At the ML model of the study of adsorption in HSE06+D4 (starting from r2SCAN's structures) level, the (01-13) face of Cu2Se in P-3m1 shows an adsorption energy of Cl by HSE06+D4 of -0.1 eV.
At the ML model of the study of adsorption in HSE06 (starting from r2SCAN's structures) level, the (0001) face of Ti2Ta3Na2C4 in P6_3/mmc shows an adsorption energy of O by HSE06 of -0.7 eV.
At the ML-r2SCAN level, the (211) face of Ni5B3 in I4/mcm shows an adsorption energy of H2O by r2SCAN of -0.7 eV.
According to an ML model of the study of adsorption in HSE06 (starting from r2SCAN's structures), the (100) face of Er2Zr2Sc5C10 in Fmm2 has an adsorption energy of CO by HSE06 of -2.3 eV.
At the ML-RPBE level, the (100) face of Sc2CrFe5B2 in P42_12 shows an adsorption energy of O by RPBE of -2.4 eV.
According to ML-RPBE, the (111) face of Fe2Ir2O7 in Fd-3m has an adsorption energy of OOH by RPBE of 3.2 eV.
According to ML-RPBE, the (011) surface of Y3Mn4Sn4 in Immm has an adsorption energy of O by RPBE of -1.4 eV.
According to ML-r2SCAN, the (01-12) surface of Ti4Ag4N3 in P-3m1 has an adsorption energy of F by r2SCAN of -2.3 eV.